Estimates, from a fitted model

# ML-estimated band gap [eV]
NbO0.89N0.6Br0.4 = 1.1
Sr2PN3 = 3.4
K2Fe2SnP2S8 = 1.7
SiS1.68Se0.32 = 3.0
BaMnPF0.97As0.03 = 1.3
Cr0.8In0.2AsPbS4 = 1.2
NaInS0.08Se1.92 = 2.6
barium bromide chloride = 6.9
Sc0.25In0.75V2AsO5 = 1.1
potassium hexachloroplumbate = 3.0
K6Ba5Ge6Se19S = 2.4
Cs2Sn3(BiS5)2 = 1.8
Ca0.75Cu0.25WO4 = 2.9
PdSeO = 1.1
Na2In2SnSe6 = 2.2
La3InGe0.5S6.65Se0.35 = 2.5
Gd2Sn2S7 (Fd-3m) = 1.7
CaSe0.98S0.02 = 4.1
Bi2.4Eu1.6O7 = 2.1
BaRh2Si2.8Ge1.2S6 = 1.7
Co4Ga2S9 = 0.9
CsAs2PS4 = 2.4
MoS1.3Se0.7 = 1.8
Co0.9Pd0.1Cl2 = 3.2
thallium(III) selenide = 1.1
Rb0.3Cs0.7PbI3 = 1.9
NaInS0.95Se1.05 = 2.6
Rb4MgSb2 = 1.2
GeBi6O10 = 3.1
Cu3NaZr2O6 = 3.3
Cs2AgBiBr5.9I0.1 = 2.2
Nb4Ni2O11 (C2/c) = 2.7